crystal; space group; system; functional; result
Ra2CeO4; I4/mmm; at 300 K; ML-r2SCAN; isotope-pure lattice thermal conductivity (LTC) 2.59 W/mK
RbAlO2; P41212; -; ML-r2SCAN; isotopically pure average lattice thermal conductivity at 300 K (r2SCAN, BTE) 2.38 W/mK
LiSmMgBeTe4; Cm; at 300 K; ML-r²SCAN+rVV10; isotope-pure lattice thermal conductivity (LTC) 2.25 W/mK
Sr4Sn2O7(O3); Imm2; -; ML-r2SCAN; isotopically pure average lattice thermal conductivity at 300 K (r2SCAN, BTE) 2.40 W/mK
Ca6Mg3In7Te3As11; R3m; -; ML-r2SCAN; isotopically pure average lattice thermal conductivity at 300 K (r2SCAN, BTE) 2.10 W/mK
Na2Si2O5; R3; -; ML-r2SCAN; isotopically pure average lattice thermal conductivity at 300 K (r2SCAN, BTE) 3.21 W/mK
Sr3HfPaP5; I-42d; at 300 K; ML-r²SCAN+rVV10; isotope-pure lattice thermal conductivity (LTC) 4.0 W/mK
YTlO3; P-1; at 300 K; ML-r2SCAN; isotope-pure lattice thermal conductivity (LTC) 3.23 W/mK
Ca2SnO(PO4)2; C2/c; at 300 K; ML-r2SCAN; isotope-pure lattice thermal conductivity (LTC) 1.58 W/mK
La2OS2; Pnma; at 300 K; ML-r²SCAN+rVV10; isotope-pure lattice thermal conductivity (LTC) 3.21 W/mK
Pb(BrO3)2; C2/c; at 300 K; ML-r2SCAN; isotope-pure lattice thermal conductivity (LTC) 0.89 W/mK
SiSnGe4S12; C2/c; at 300 K; ML-r2SCAN; isotope-pure lattice thermal conductivity (LTC) 1.43 W/mK
PbFe3(P2O7)2; P21/c; at 300 K; ML-r²SCAN+U; isotope-pure lattice thermal conductivity (LTC) 1.75 W/mK
ErGeTaO6; P312; -; ML-r2SCAN; isotopically pure average lattice thermal conductivity at 300 K (r2SCAN, BTE) 7.8 W/mK
Rb2Pb2Si2O7; P-3m1; temperature: 300; ML-r2SCAN; isotopically pure average lattice thermal conductivity at 300 K (r2SCAN, BTE) 1.73 W/mK
Na4AlCr3O8; Pbca; temperature: 300; ML-r2SCAN; isotopically pure average lattice thermal conductivity at 300 K (r2SCAN, BTE) 10.6 W/mK
In6WO12; R-3; at 300 K; ML-r2SCAN; isotope-pure lattice thermal conductivity (LTC) 3.4 W/mK
Ba4N2HBr; P2_1/m; at 300 K; ML-r2SCAN; isotope-pure lattice thermal conductivity (LTC) 1.13 W/mK
KGeTaO5; C2/c; at 300 K; ML-r2SCAN; isotope-pure lattice thermal conductivity (LTC) 3.4 W/mK
Mg7Ti3Zn2O15; P-3m1; at 300 K; ML-r2SCAN; isotope-pure lattice thermal conductivity (LTC) 8.0 W/mK
AgInSiTe4; I-4; temperature: 300; ML-r²SCAN+rVV10; isotopically pure average lattice thermal conductivity at 300 K (r2SCAN, BTE) 2.19 W/mK
Ra3MnTi2O9; P6_3mc; at 300 K; ML-r²SCAN+U; isotope-pure lattice thermal conductivity (LTC) 4.8 W/mK
Mg2SnS4; Pnma; at 300 K; ML-r2SCAN; isotope-pure lattice thermal conductivity (LTC) 2.91 W/mK
LiZn4AlSi6S6; Cmc2_1; at 300 K; ML-r2SCAN; isotope-pure lattice thermal conductivity (LTC) 9.0 W/mK
Ba2NdSbO6; R-3; at 300 K; ML-r2SCAN; isotope-pure lattice thermal conductivity (LTC) 1.34 W/mK
LaSiBTeO4; Cmc2_1; at 300 K; ML-r2SCAN; isotope-pure lattice thermal conductivity (LTC) 3.8 W/mK
Ba3Ta2O8; C2/c; at 300 K; ML-r2SCAN; isotope-pure lattice thermal conductivity (LTC) 2.20 W/mK
TaNb8Sn2Sb7Rh9; F-43m; at 300 K; ML-r2SCAN; isotope-pure lattice thermal conductivity (LTC) 11.4 W/mK
CaAl2SiO6; P2/c; at 300 K; ML-r2SCAN; isotope-pure lattice thermal conductivity (LTC) 6.4 W/mK
Rb3Al2Cl9; P6_3/mmc; at 300 K; ML-r²SCAN+U+rVV10; isotope-pure lattice thermal conductivity (LTC) 0.56 W/mK
Ca3Mg3ZnSe3S4; C2/m; -; ML-r2SCAN; isotopically pure average lattice thermal conductivity at 300 K (r2SCAN, BTE) 2.32 W/mK
Pr2CO5; Pnma; at 300 K; ML-r2SCAN; isotope-pure lattice thermal conductivity (LTC) 3.10 W/mK